Read every value below as a machine-learned estimate of what the stated method would give, not as a calculation or measurement. Some random noise has been added.

The ML-HSE complex binding energy for neutral pair from neutral constituents (isolated defects minus complex) for a manganese dopant on a germanium site neighboring a nitrogen dopant on a germanium site in zinc-blende SiGe (alloy with ordered site occupancy) is 1.9 eV.
Result for Ta_Si–Na_i in zinc-blende Si0.5Ge0.5 (modeled as an ordered alloy), ML-HSE level, pair binding energy (positive if bound) for neutral pair from neutral constituents: about 0.42 eV.
Entry for a complex of substitutional hafnium on the indium site and substitutional tantalum on the indium site (Hf(In)–Ta(In)) in bixbyite In2O3 (Ia-3, no. 206): ML-HSE E_bind for neutral defects (energy released on pairing) = -0.8 eV.
In the ML-HSE description of F on P's site next to interstitial Cr in zinc-blende InP (F-43m), the association energy (energy cost of separating the pair) for neutral pair from neutral constituents is 1.7 eV.
The association energy (neutral defects, > 0 is attractive) that ML-HSE assigns to the (Si_Te–Si_Te) defect complex in cubic zinc telluride is about 0.48 eV.
In this work, the binding energy of the complex for neutral pair from neutral constituents (energy cost of separating the pair) for the scandium–lithium complex (Sc_Cu–Li_Cu) in Cu2O (copper oxide) (Pn-3m) at the ML-HSE level is 0.65 eV.
If ML-r²SCAN+rVV10 is used for TiN (001) on C-terminated W2C (110) with 7.5e14 atoms/cm² of O trapped beneath the film (remark: this method has passed no lab check, and failed one on pairs that react), the resulting impurity-modified work of separation is 1.79 J m⁻².
Turning to Nb on Si's site next to interstitial Ta in diamond cubic Si (Fd-3m), the ML-HSE complex binding energy (isolated defects minus complex) for neutral pair from neutral constituents amounts to 1.9 eV.
Using ML-HSE, we find that the pairing energy (> 0 is attractive) for neutral defects for the Ag–Te complex (AgMg–TeO) in rock-salt MgO is about 1.72 eV.
With ML-HSE, the association energy (positive means attraction) for neutral defects for As on Ga's site next to interstitial Ti in InGaZnO4 (P2/m, an ordered alloy) is 1.6 eV.
Within ML-r²SCAN, the bulk-to-interface segregation energy for one Sc atom in an interstitial position at the junction of amorphous La0.8Si0.2O1.6 and Si (100) (remark: an idealized interface; a learned potential made the glass) comes to -1.9 eV.
ML-HSE predicts the pair binding energy for neutral pair from neutral constituents (isolated defects minus complex) for a Ta interstitial neighboring a C interstitial (Ta(i)–C(i)) in zinc-blende Si0.5Ge0.5 (long-range-ordered alloy) to be 1.82 eV.
The ML-HSE functional places the binding energy Eb (energy cost of separating the pair) for neutral defects for Cu_In-Pd_i in bixbyite In2O3 (Ia-3) at 3.0 eV.
